Rough figures, taken from calculations and perturbed at random

wurtzite AlN, N interstitial adjacent to a single Ga atom replacing Al; approximate HSE06; thermodynamic +2/+1 level above the valence band 0.15 eV
monoclinic ZrO2 (P21/c), Zr monovacancy next to Nb substituting for Zr; approximate HSE06; ε(-3/-4) above the valence band maximum 4.45 eV
monoclinic HfO2 (P21/c), F_O substitutional defect in the first coordination shell of the Sr_Hf substitutional defect; approximate HSE06 (remark: at or just beyond a band edge in HSE06); thermodynamic -1/-2 level above the valence band 5.32 eV
4H-SiC (P63mc), P_C-V_C complex; approximate HSE06; ε(+1/-1) referenced to the valence band edge 2.24 eV
HfSiO4 (I41/amd), O vacancy adjacent to F at a site normally held by O; approximate HSE06; transition level above valence band (-2/-3) 6.9 eV
alpha-Al2O3, complex of substitutional C on the O sublattice and Ga at an Al site; approximate HSE06; E(+2/0) − E_VBM 2.48 eV